- LaZr3Al7Si6 (P4/nmm): ML-DFT-r2SCAN formation energy -0.45 eV/atom
- LaGeTe₃ (P2₁/c): ML-DFT-HSE06 predicted band gap 1.41 eV
- BaO (P63/mmc), Cs on Ba's site: an ML model of the study of a defect (r2SCAN, against HSE06's band edges, with one trapped carrier's self-interaction removed) (remark: further charges may be stable) defect's formation energy in mid-gap, under the growth that favours it -0.30 eV
- Pna21 CdP2(100) on P3221 SiO2(10-10): ML-r2SCAN+rVV10 (remark: this method failed a lab check) work of separation 1.39 J/m²
- Ba5SiO4Br6 (C2/c): ML-DFT-HSE06 predicted band gap 5.70 eV
- VPd₉Bi₂ (P4/mmm): ML-DFT-r2SCAN predicted band gap 0.00 eV
- Bi₂O₂S(110)/Sr₂Ta₂O₇(010) heterostructure: ML-r2SCAN+rVV10 with HSE06 band edges valence offset (film less substrate) 2.27 eV
- Zn dissolved in Pd at 850 K: ML-DFT-r2SCAN free energy of segregation to grain boundaries -0.11 eV